Rough figures, taken from calculations and perturbed at random

Task: estimate the approximate hybrid DFT (HSE06) result for a nearest-neighbor N<sub>O</sub>–Al<sub>Y</sub> pair in C-type Y<sub>2</sub>O<sub>3</sub>.
Answer: transition level above valence band (+2/0) 2.7 eV

Q: What does approximate hybrid DFT (HSE06) give for a nearest-neighbor H<sub>i</sub>–C<sub>O</sub> pair in HfO<sub>2</sub> (Pca2<sub>1</sub>, #29) (remark: the host may rearrange around C_O–H_i(+7); C_O–H_i(+7) may not be converged; C_O–H_i(+5) may not be converged)?
A: The transition level above valence band (+7/+5) is 1.64 eV.

Task: estimate the approximate hybrid DFT (HSE06) result for a nearest-neighbor H<sub>i</sub>–Zr<sub>Al</sub> pair in corundum (Al<sub>2</sub>O<sub>3</sub>).
Answer: transition level above valence band (0/-1) 7.02 eV

Q: What does approximate hybrid DFT (HSE06) give for a nearest-neighbor H<sub>i</sub>–V<sub>O</sub> pair in tetragonal SrTiO<sub>3</sub> (remark: sensitive to the host's soft mode; the perfect host can distort, which the reference lacks; the atom fills the vacancy)?
A: The transition level above valence band (+3/+1) is 2.39 eV.

Task: estimate the approximate hybrid DFT (HSE06) result for C on Si's site next to a vacancy of N in β-Si3N4 (P63/m) (remark: C_Si–v_N(-3) can rearrange into a lower defect; C_Si–v_N can rearrange into a lower defect).
Answer: transition level above valence band (-2/-3) 4.84 eV

Q: What does approximate hybrid DFT (HSE06) give for a nearest-neighbor Si<sub>Ga</sub>–As<sub>Ga</sub> pair in GaAs?
A: The transition level above valence band (+2/+1) is 0.48 eV.

Task: estimate the approximate hybrid DFT (HSE06) result for a nearest-neighbor Sn<sub>C</sub>–Sn<sub>C</sub> pair in diamond (C) (remark: Sn_C–Sn_C(0) may not be converged; Sn_C–Sn_C(-2) may not be converged).
Answer: transition level above valence band (0/-2) 4.93 eV

Q: What does approximate hybrid DFT (HSE06) give for C on O's site next to Hf on In's site in bixbyite In2O3 (Ia-3) (remark: C_O–Hf_In(+2) has rearranged away from the named sites)?
A: The transition level above valence band (+2/0) is 2.54 eV.

Task: estimate the approximate hybrid DFT (HSE06) result for a nearest-neighbor Zn<sub>Al</sub>–Ga<sub>Al</sub> pair in AlN.
Answer: transition level above valence band (0/-1) 0.71 eV

Task: estimate the approximate hybrid DFT (HSE06) result for S on Si's site next to Se on Si's site in diamond cubic Si (Fd-3m).
Answer: transition level above valence band (+2/+1) 1.03 eV

Task: estimate the approximate hybrid DFT (HSE06) result for C on N's site next to Ge on Ga's site in wurtzite GaN (P63mc).
Answer: transition level above valence band (+1/0) 0.38 eV

Q: What does approximate hybrid DFT (HSE06) give for a V<sub>Si</sub> center in 3C-SiC (F-43m, #216) (remark: v_Si(+1) can rearrange into a lower defect; v_Si can rearrange into a lower defect)?
A: The transition level above valence band (+1/0) is 0.52 eV.

Q: What does approximate hybrid DFT (HSE06) give for N on O's site next to a vacancy of O in hexagonal La2O3 (P-3m1) (remark: a level of N_O–v_O may be missing)?
A: The transition level above valence band (+1/0) is 3.87 eV.

Q: What does approximate hybrid DFT (HSE06) give for a nearest-neighbor P<sub>Si</sub>–N<sub>O</sub> pair in α-quartz SiO<sub>2</sub> (remark: the host may rearrange around N_O–P_Si(-2))?
A: The transition level above valence band (0/-2) is 7.46 eV.

Q: What does approximate hybrid DFT (HSE06) give for C on O's site in monoclinic ZrO2 (P21/c) (remark: C_O(+6) may not be converged; the host may rearrange around C_O(+4))?
A: The transition level above valence band (+6/+4) is 2.52 eV.

Q: What does approximate hybrid DFT (HSE06) give for a vacancy of Hf next to interstitial H in HfZrO4 (Pc) (an ordered alloy)?
A: The transition level above valence band (-1/-3) is 1.77 eV.